Surrogate-model predictions

crystal; space group; system; functional; remark; result
zinc-blende AlAs; F-43m; N interstitial beside a Si atom occupying an Al site; ML-HSE06; shallow levels aren't counted; ε(+1/0) referenced to the valence band edge 0.3 eV
wurtzite ZnO; P63mc; Hf_Zn-Cl_i complex; surrogate HSE06; shallow levels aren't counted; thermodynamic charge transition level (+3/+2) from the valence band 2.35 eV
hexagonal GeO2; -; nearest-neighbour configuration of the F-on-O substitution and interstitial Cl; estimated HSE06; shallow levels aren't counted; transition level above valence band (0/-2) 5.39 eV
hexagonal La2O3; -; S_O-F_i pair; surrogate HSE06; shallow levels aren't counted; location of ε(+5/+3) above the valence band edge 1.32 eV